CaB2O4(I) was studied in ML-r2SCAN+rVV10, where its mean lattice thermal conductivity with one isotope of each element at 300 K by the Boltzmann equation in r2SCAN equals 5.2 W/(m K). Ba4BiSbO8 in Cmmm (at 300 K) was studied in ML-r2SCAN, where its isotopically pure lattice thermal conductivity equals 1.82 W/(m K). ZnSm4LaSe2O6 in No. 6 (at T = 300 K) was studied in ML-r2SCAN, where its isotopically pure lattice thermal conductivity equals 3.3 W/(m K). Sn2InNa in No. 19 (temperature: 300) was studied in ML-r2SCAN, where its mean lattice thermal conductivity with one isotope of each element at 300 K by the Boltzmann equation in r2SCAN equals 0.83 W/(m K).